AlSiTe3 (P-31m) was studied in ML-HSEsol (remark: without LO-TO splitting), where its top zone-centre optical mode equals 506 cm⁻¹.
Within ML-r2SCAN+rVV10, rhombohedral Al2 Br8 Cs1 Rb1 (R-3) is found to have a conduction-band effective mass of 0.38 mₑ.
a NbRh/3C-SiC(110) Schottky junction was studied in ML-r2SCAN with HSE06 band edges (remark: this method failed a lab check), where its Schottky barrier Φn equals 0.63 eV.
Within ML-DFT-r2SCAN, Mg3Al on a-ZrO2 (remark: a learned potential made the glass) is found to have a work per unit area to separate the interface without relaxation of 2.02 J/m².
Within an ML model of the study of a defect (r2SCAN+rVV10, against HSE06's band edges), a sodium interstitial defect in orthorhombic SnS (tin monosulfide) (Cmcm) (remark: further charges may be stable) is found to have a defect formation energy at mid-gap under the most favorable growth conditions of 1.30 eV.
The (0 0 1) face of orthorhombic Fe6 Ga6 Mg1 Mn2 Pb1 (Immm) was studied in ML-DFT-r2SCAN, where its vacuum work function equals 3.97 eV.
tetragonal Co2 Nb1 Sb1 Sn1 V1 (P-4m2) was studied in ML-DFT-PBEsol, where its resistivity ρ at 300 K equals 99 μΩ·cm.
Within ML-DFT-r2SCAN, amorphous B52Al41La7 oxynitride with 30% N (remark: a learned potential made the glass) is found to have a static dielectric constant ε0 of 8.1.
Within ML-DFT-HSE06, an oxygen interstitial in tetragonal Hg1 Li2 O2 (I4/mmm) (remark: further charges may be stable) is found to have an acceptor ionization energy (0/-1) of 2.07 eV.
Within ML-r2SCAN+rVV10 with HSE06 band edges, the cubic ScF3(110)/tetragonal Ba2ZrO4(001) heterojunction is found to have a valence band offset of ScF3 with respect to Ba2ZrO4 of -4.36 eV.
a monoclinic TiS3(10-1)/orthorhombic Cu2SnTe3(101) stack was studied in ML-r2SCAN+rVV10 (remark: this method failed a lab check), where its ideal work of separation equals 0.38 J/m².
79ZrO2-13TiO2-8SiO2 glass (mol%) was studied in ML-r2SCAN+rVV10 (remark: a learned potential made the glass), where its mass density ρm equals 5.08 g/cm³.
The (1 0 2) face of monoclinic As3 Ba1 Cu2 La1 Zn1 Zr2 (Pm) was studied in ML-DFT-r2SCAN, where its vacuum work function equals 3.18 eV.
Within ML-DFT-r2SCAN, monoclinic ordered Ge0.625Si0.375O2 (C2) (at 300 K) is found to have an isotopically pure κph of 3.5 W/m-K.
Within ML-r2SCAN with HSE06's shift, amorphous Si55Ti28Fe13Ba4 oxide (remark: a learned potential made the glass; this method failed a lab check) is found to have an estimated optical band gap Eg from the Tauc plot of 4.56 eV.
orthorhombic Ag2 Ge1 Te13 Tl2 Y6 (Fmm2) (temperature: 300) was studied in ML-r2SCAN+rVV10, where its direction-averaged phonon thermal conductivity of the isotopically pure crystal at 300 K from the Boltzmann transport equation with r2SCAN equals 0.39 W/m-K.
The (1 0 1) face of tetragonal Ru2 Si1 (I4/mcm) was studied in ML-DFT-r2SCAN, where its vacuum work function equals 4.73 eV.
Within ML-DFT-r2SCAN, tetragonal Pd2 Y1 Zn2 (I4/mmm) is found to have a G of 21.4 GPa.
Within ML-DFT-r2SCAN, Ba5CuAs3 (P63/mcm) (at 300 K) is found to have an isotopically pure κph of 0.79 W/m-K.
rhombohedral O16 Si3 V10 (R-3m) was studied in ML-DFT-r2SCAN (remark: without LO-TO splitting), where its top zone-centre optical mode equals 829 cm⁻¹.
Within ML-DFT-r2SCAN, monoclinic Al1 C3 Li1 Si2 (P2_1/m) is found to have an estimated bandgap of 2.26 eV.
The (1 1 1) face of cubic Cu6 Pb1 S8 (Pm-3) was studied in an ML model of the study of adsorption in HSE06+D4 (starting from r2SCAN's structures), where its adsorption energy ΔE_O calculated with HSE06+D4 equals 1.74 eV.
orthorhombic As1 B5 H3 O3 Se1 (P2_12_12_1) was studied in ML-r2SCAN+rVV10, where its conduction-band effective mass equals 2.66 mₑ.
La0.92Hf0.08O0.802N0.492 glass was studied in ML-r2SCAN+rVV10 (remark: a learned potential made the glass), where its ΔE_form equals -2.75 eV/atom.